Within ML-r²SCAN+D4, the (001) As2Te3 surface (space group P2_1/c, monoclinic) is found to have an ionization energy of 4.99 eV.
PbSr3I8 (space group P-1, triclinic) was studied in ML-r²SCAN+rVV10, where its heat of formation equals -1.64 eV atom⁻¹.
the Hg0.1875Cd0.0625Mg0.75S0.875Se0.125/In0.5625Al0.4375As0.9375P0.0625 heterojunction, pseudomorphic on ZnS0.125Se0.875(001) was studied in ML-HSE06 with spin–orbit coupling (remark: this method failed a lab check), where its band offset CBM(In0.5625Al0.4375As0.9375P0.0625) − CBM(Hg0.1875Cd0.0625Mg0.75S0.875Se0.125) equals 0.20 eV.
MnPO4 (space group Pc, monoclinic) was studied in ML-DFT-HSE06, where its estimated band-gap energy equals 2.62 eV.
amorphous Sb36As13Te51 was studied in ML-DFT-r2SCAN (remark: a learned potential made the glass), where its ε_s equals 41.8.
Within ML-r²SCAN+rVV10 with HSE06 band edges, a hexagonal BaAg5(10-10) contact on anticotunnite Cs2S(001) (remark: this method failed a lab check) is found to have an E_c − E_F at the interface of 1.44 eV.
TiMgSc2O (space group P4/mmm, tetragonal) was studied in ML-DFT-r2SCAN, where its estimated band-gap energy equals 0.00 eV.
Ti2CoMg2O7 (space group C2/c, monoclinic) was studied in ML-r²SCAN+U, where its estimated band-gap energy equals 2.69 eV.